Estimated by a model fitted to DFT

ferroelectric orthorhombic HfO₂, Crᵢ–N_O complex | ML-hybrid DFT (HSE06) | Eb (positive if bound) for N_O× + Crᵢ••• → (N_O–Crᵢ)•••: 1.33 eV